| Compound | Symmetry | Functional | ωp,min [eV] |
|---|---|---|---|
| Au1 Ga4 Ru1 Sc2 | Amm2, No. 38 | ML-DFT-r2SCAN | 3.00 |